Estimates, from a fitted model

Columns: ML-estimated enthalpy of formation from the elements [eV per atom]; ML-estimated total thermal conductivity [W/(m K)]
TiH1.35F0.15 = -0.68 13.9
K6HgSe4 = -1.18 0.94
Na1.7Ag0.3MnSe3 = -0.84 0.79
Nd2FCN3 = -1.81 3.18
Ba5CrO8 = -2.81 1.19
HoSbI6 = -0.88 0.449
Ta5Te4 = -0.35 3.69
NaTe2 = -0.51 0.77
Mn2Cu3 = 0.01 35.2
La6NiW4O22 = -3.00 2.36
Nb0.8Sb3.2B4.6S0.48 = -0.10 19.2
Ti0.9202Zr0.0188P0.089O1.972 = -3.24 3.32
TeRu2 = -0.12 9.3
Sr2Ba2TeBr2O6 = -2.61 1.14
HfF2 (I4/mmm) = -3.04 6.4
NaAu3 (P63/mmc) = -0.27 52
RuO4 (C2/c) = -0.64 3.83
Rb2NaInCl6 = -1.95 0.94
K2CdCl4 = -1.91 1.17
Eu2Y = -0.07 3.19
Cs4FeCo2Cl10 = -1.71 0.74
MoZn4 = 0.02 18.1
Cd4Se8W3S2 = -0.55 1.36
Zn2NF = -1.15 6.3